Machine-learning estimates, not calculations

Ti2AlN(0001) on top of copper(100)
functional: ML-predicted r2SCAN+rVV10
work of separation: 4.5 J/m²

lanthanum tristannide (100) on top of aluminum fluoride (01-12)
functional: ML-predicted r2SCAN+rVV10
remark: this method failed a lab check: work of separation
work of separation: 0.8 J/m²

Cmcm YSi(010) on I4/mcm Ta2Ni(110)
functional: ML-predicted r2SCAN+rVV10
work of separation: 3.4 J/m²

lanthanum monotelluride (100) on top of VNi3(001)
functional: ML-predicted r2SCAN+rVV10
work of separation: 2.3 J/m²